Estimated by a model fitted to DFT

estimated r2SCAN+rVV10 gives ε-Ni₃N(10-11) with a face-centered cubic Al(100) overlayer an interfacial work of separation of 4.49 J m⁻². estimated r2SCAN+rVV10 gives cubic Li₂Se(110) with a body-centered cubic K(110) overlayer (remark: this method failed a lab check: work of separation) an interfacial work of separation of 0.38 J m⁻². estimated r2SCAN+rVV10 predicts that monoclinic BiVO₄(11-1) with a tetragonal RbAlF₄(100) overlayer has an interfacial work of separation of 0.57 J m⁻². estimated r2SCAN+rVV10 predicts that chalcopyrite MgGeP₂(100) with an orthorhombic ZrGeTe₄(010) overlayer has an interfacial work of separation of 0.43 J m⁻².